{"formula": "tetragonal MnCo6Rh", "sg": "P4/mmm, no. 123", "xc": "ML-r2SCAN", "best-axis ρλ [×10⁻¹⁶ Ω m²]": 8.2}
{"formula": "monoclinic Er2Ti2Al", "sg": "Pm, no. 6", "xc": "ML-r2SCAN", "best-axis ρλ [×10⁻¹⁶ Ω m²]": 27.6}
{"formula": "orthorhombic Sc5Cu2Ga5", "sg": "Immm, no. 71", "xc": "ML-r2SCAN", "best-axis ρλ [×10⁻¹⁶ Ω m²]": 18.1}
{"formula": "Y5Ni4Pt", "sg": "P4/mmm", "xc": "ML-r2SCAN", "best-axis ρλ [×10⁻¹⁶ Ω m²]": 9.1}
{"formula": "Sr6Nb8Ir2N15", "sg": "Cmmm", "xc": "ML-r2SCAN", "best-axis ρλ [×10⁻¹⁶ Ω m²]": 19.3}
{"formula": "monoclinic Hf2Ta3Ga3As2", "sg": "P2/m, no. 10", "xc": "ML-r2SCAN", "best-axis ρλ [×10⁻¹⁶ Ω m²]": 23.8}
{"formula": "tetragonal Ni2Zn3AlSn4", "sg": "P-4m2, no. 115", "xc": "ML-r2SCAN", "best-axis ρλ [×10⁻¹⁶ Ω m²]": 12.6}
{"formula": "hexagonal Sr2PdAl3", "sg": "P6_3/mmc, no. 194", "xc": "ML-r2SCAN", "best-axis ρλ [×10⁻¹⁶ Ω m²]": 18.1}
{"formula": "tetragonal RhFe2TaC", "sg": "P4/mmm, no. 123", "xc": "ML-r2SCAN", "best-axis ρλ [×10⁻¹⁶ Ω m²]": 20.6}
{"formula": "orthorhombic YTe3", "sg": "Cmcm, no. 63", "xc": "ML-r2SCAN+rVV10", "best-axis ρλ [×10⁻¹⁶ Ω m²]": 12.1}
{"formula": "rhombohedral Ho5Fe2Tl4", "sg": "R3m, no. 160", "xc": "ML-r2SCAN", "best-axis ρλ [×10⁻¹⁶ Ω m²]": 18.8}
{"formula": "tetragonal MoTa4Nb3", "sg": "P4/mmm, no. 123", "xc": "ML-r2SCAN", "best-axis ρλ [×10⁻¹⁶ Ω m²]": 4.67}
{"formula": "monoclinic ZnGa3Ge2Te2", "sg": "C2, no. 5", "xc": "ML-r2SCAN+rVV10", "best-axis ρλ [×10⁻¹⁶ Ω m²]": 23.7}
{"formula": "orthorhombic CaLa3Zn3", "sg": "Cmmm, no. 65", "xc": "ML-r2SCAN", "best-axis ρλ [×10⁻¹⁶ Ω m²]": 20.8}
{"formula": "trigonal Hf3Nb2Ga2Fe", "sg": "P3m1, no. 156", "xc": "ML-r2SCAN", "best-axis ρλ [×10⁻¹⁶ Ω m²]": 18.6}
{"formula": "tetragonal Sc4RuPt3", "sg": "P4/mmm, no. 123", "xc": "ML-r2SCAN", "best-axis ρλ [×10⁻¹⁶ Ω m²]": 9.3}
{"formula": "tetragonal Y2Au3Al4Sn", "sg": "P-4m2, no. 115", "xc": "ML-r2SCAN", "best-axis ρλ [×10⁻¹⁶ Ω m²]": 14.4}
{"formula": "Ta3PdZn", "sg": "C2/m", "xc": "ML-r2SCAN", "best-axis ρλ [×10⁻¹⁶ Ω m²]": 10.7}
{"formula": "tetragonal Zr4TaZn5", "sg": "P4/mmm, no. 123", "xc": "ML-r2SCAN", "best-axis ρλ [×10⁻¹⁶ Ω m²]": 38.3}
{"formula": "hexagonal U2Ni3Ge", "sg": "P6_3/mmc, no. 194", "xc": "ML-r2SCAN", "best-axis ρλ [×10⁻¹⁶ Ω m²]": 20.4}
{"formula": "tetragonal TiPt2Al7", "sg": "I4/mmm, no. 139", "xc": "ML-r2SCAN", "best-axis ρλ [×10⁻¹⁶ Ω m²]": 14.0}
{"formula": "orthorhombic MnV6Ir3Rh22", "sg": "C222_1, no. 20", "xc": "ML-r2SCAN", "best-axis ρλ [×10⁻¹⁶ Ω m²]": 9.9}
{"formula": "La2Sc3Ta3Al9Co18", "sg": "P-4m2", "xc": "ML-r2SCAN", "best-axis ρλ [×10⁻¹⁶ Ω m²]": 21.4}
{"formula": "orthorhombic Mg3Co2In2", "sg": "Cmmm, no. 65", "xc": "ML-r2SCAN", "best-axis ρλ [×10⁻¹⁶ Ω m²]": 19.2}
{"formula": "tetragonal SrAg2GaSn", "sg": "I4mm, no. 107", "xc": "ML-r2SCAN", "best-axis ρλ [×10⁻¹⁶ Ω m²]": 12.7}
{"formula": "Y2Sc3Ir2", "sg": "C2/m", "xc": "ML-r2SCAN", "best-axis ρλ [×10⁻¹⁶ Ω m²]": 17.9}
{"formula": "monoclinic MnPt2Mg6", "sg": "C2/m, no. 12", "xc": "ML-r2SCAN", "best-axis ρλ [×10⁻¹⁶ Ω m²]": 14.6}
{"formula": "orthorhombic Zr3SiO", "sg": "Cmcm, no. 63", "xc": "ML-r2SCAN", "best-axis ρλ [×10⁻¹⁶ Ω m²]": 18.4}
{"formula": "monoclinic ScPt2Ge2", "sg": "P2_1/c, no. 14", "xc": "ML-r2SCAN", "best-axis ρλ [×10⁻¹⁶ Ω m²]": 20.0}
{"formula": "monoclinic NiSnAs4", "sg": "P2_1/c, no. 14", "xc": "ML-r2SCAN", "best-axis ρλ [×10⁻¹⁶ Ω m²]": 24.1}
{"formula": "orthorhombic Ti3Cu4Zn", "sg": "Amm2, no. 38", "xc": "ML-r2SCAN", "best-axis ρλ [×10⁻¹⁶ Ω m²]": 12.4}
{"formula": "hexagonal GeTi3O2", "sg": "P6_3/mmc, no. 194", "xc": "ML-r2SCAN", "best-axis ρλ [×10⁻¹⁶ Ω m²]": 16.0}